Estimates for ideal, clean interfaces

According to ML-predicted r²SCAN+rVV10, CrB4 (101) (Pnnm) with a Cr3C2 (001) (Pnma) overlayer has a work of separation of 4.68 J m⁻².
At the ML-predicted r²SCAN+rVV10 level, CoGe (110) (C2/m) with an Ag (111) (Fm-3m) overlayer shows a work of separation of 2.12 J m⁻².
At the ML-predicted r²SCAN+rVV10 level, Y6WO12 (10-11) (R-3) with a TeO3 (0001) (R-3c) overlayer shows a work of separation of 2.32 J m⁻².
At the ML-predicted r²SCAN+rVV10 level, Cu2HgSiS4 (110) (Pmn2_1) with a CsAgO (100) (I4/m) overlayer shows a work of separation of 0.56 J m⁻².
According to ML-predicted r²SCAN+rVV10, Ag2SiS3 (001) (P2_1/c) with a CoSi (100) (P2_13) overlayer (remark: this method failed a lab check: work of separation) has a work of separation of 1.06 J m⁻².
According to ML-predicted r²SCAN+rVV10, SrPd5 (0001) (P6/mmm) with a Pt2Ge3 (100) (Pnma) overlayer has a work of separation of 3.37 J m⁻².
According to ML-predicted r²SCAN+rVV10, PdSe2 (001) (Pbca) with a GaAs (100) (F-43m) overlayer has a work of separation of 0.57 J m⁻².
According to ML-predicted r²SCAN+rVV10, I41/amd Zr9S2(001) on I4/mmm In(110) has a work of separation of 2.82 J m⁻².